About these data: all values are estimated by a machine-learned model of the named method and are neither calculated nor measured. Some random noise has been added.

ML-predicted DFT (r2SCAN) predicts the segregation energy (negative when the best interface site is more stable than a site inside the semiconductor) for Bi at a site normally held by Ge at the boundary between Ge(001) and a film of Li (remark: an idealized interface) to be -2.0 eV.
Going by ML-predicted hybrid DFT (HSE06), the binding energy (positive means attraction) for neutral pair from neutral constituents for the As_Si-O_Si complex in zinc blende SiGe (an ordered alloy) should be about 0.68 eV.
In ML-predicted hybrid DFT (HSE06), the sequential binding energy (energy with which the preformed neutral cluster holds one further neutral interstitial) associated with a vacant site bordered by one As in substitutional positions in diamond cubic Si (Fd-3m) with interstitial Ag attached is 4.9 eV.
Property: work of adhesion (energy per area to part the interface into relaxed surfaces, leaving the impurity where the energy is lower); system: Mo(110) on ZrN(110) with Si at a coverage of 1/3 ML where the two meet (remark: this method has passed no lab check, and failed one on pairs that react); ML-predicted r²SCAN+rVV10 value: about 3.5 J m⁻².
Going by ML-predicted hybrid DFT (HSE06), the binding energy (positive if they attract) (between neutral defects) for the Ta-Cr pair (Ta_i–Cr_i) in α-SnO should be 0.5 eV.
What does ML-predicted hybrid DFT (HSE06) give for the binding energy (energy released when two neutral defects form a neutral pair) of the nearest-neighbour pair of Mn substituting for Mo and the V_Se defect in monolayer MoSe2? 2.2 eV.
Density functional theory with ML-predicted DFT (r2SCAN) puts the relaxed adhesion energy (work per area to split the interface, minimized over which surface keeps the impurity) for Ag(111) bonded to B-terminated TiB2(0001) with O at 0.57 monolayer coverage in between (remark: not checked against measurements) at 1.0 J m⁻².
For a complex of a Fe substitutional on Si and a Na substitutional on Si in zinc-blende SiGe (ordered alloy structure), the pair binding energy (positive if bound) for neutral defects expected from ML-predicted hybrid DFT (HSE06) is 1.13 eV.
When the Co_{Ge}–Cr_{Ge} pair in α-Ge is treated with ML-predicted hybrid DFT (HSE06), the binding energy (positive if they attract) (between neutral defects) is 1.26 eV.
The ML-predicted r²SCAN+rVV10 impurity-modified work of separation for an interface holding C at 8.8 atoms per nm² between Cd(0001) and CaO(110) (remark: this method failed a lab check: a work of adhesion's change between two substrates) is 0.5 J m⁻².
Density functional theory with ML-predicted DFT (r2SCAN) puts the interfacial segregation energy (energy at the preferred interface site, taking the semiconductor interior as zero) for a substitutional Te atom at the junction of Eu (bcc) and Si(001) (remark: an idealized interface) at about -5.4 eV.
Property: stepwise interstitial binding energy; system: an extra Zr atom between lattice sites trapped by the NV complex in diamond cubic Si (Fd-3m) (remark: all defects neutral); ML-predicted hybrid DFT (HSE06) value: 4.1 eV.
The predicted binding energy (positive if they attract) (between neutral defects) for an In-for-Ge substitution next to an O interstitial in zincblende SiGe (compositionally ordered alloy), using ML-predicted hybrid DFT (HSE06), is about 0.5 eV.
In the ML-predicted hybrid DFT (HSE06) description of diamond cubic Si (Fd-3m, No. 227) containing interstitial B attached to a dopant-vacancy complex of composition Zn4V, the attachment energy (one extra neutral interstitial joining a neutral cluster, positive if bound) is about 2.2 eV.
The ML-predicted hybrid DFT (HSE06) prediction for the binding energy (positive if they attract) (between neutral defects) of germanium at the strontium position adjacent to hafnium at the titanium position in antiferrodistortive SrTiO3 is 0.52 eV.
This section concerns the RuAl(110)-on-YB2(10-11) interface carrying H at 1/4 monolayer coverage (remark: not checked against measurements), whose relaxed work of separation in ML-predicted DFT (r2SCAN) is 2.69 J m⁻².
